Output of a DFT surrogate for real and hypothetical materials:

According to ML-r²SCAN+SOC, monoclinic InAgBr₄ (#15) has a valence-band spin-splitting coefficient α of 0.0000 eV Å. At the ML-r²SCAN+SOC level, rhombohedral Cs₂LiAl₃F₁₂ (#166) shows a valence-band spin-splitting coefficient α of 0.0000 eV Å. At the ML-r²SCAN+SOC level, triclinic C₂₁H₁₅NS₂ (#2) shows a valence-band spin-splitting coefficient α of 0.0000 eV Å. According to ML-r²SCAN+SOC, triclinic C₁₅H₁₀ClNO₄Cr (#2) has a valence-band spin-splitting coefficient α of 0.0000 eV Å.